The following values are all machine-learning estimates of the named functional's results, rather than calculations or measurements. Some random noise has been added.

The table lists the ML-r2SCAN segregation energy (energy change on moving the dopant from inside the semiconductor to its most stable interface site) for the Pt_i defect at the junction of V and Ge(001) (remark: an idealized interface) as about -3.1 eV.
If you need the work of separation (relaxed, with the impurity staying on whichever surface gives the lower energy) for the Au(001)/Si-ended CoSi(111) interface with 1.1e15 nitrogen atoms per square centimetre (remark: not checked against measurements), ML-r2SCAN gives 0.6 J/m².
The short answer is that the ML-r2SCAN interfacial dopant segregation energy for the As_Si substitutional defect in the interfacial region of a-Dy0.6Hf0.4O1.7/SiGe3(001) (remark: an idealized interface; a learned potential made the glass) is -0.53 eV.
We report the ML-HSE06 E_bind (positive means attraction) for neutral defects for a nearest-neighbor Sn_Si–Cu_Si pair in zinc-blende Si0.5Ge0.5 (long-range-ordered alloy) as 0.5 eV.
The binding energy Eb (neutral pair from neutral constituents, positive if bound) that ML-HSE06 assigns to a nearest-neighbor Y_{Si}–Sc_{Si} pair in Si-I is 2.5 eV.
